Sc3UOCr (space group P21/m, monoclinic) by ML-HSE06 -> estimated band gap 0.0 eV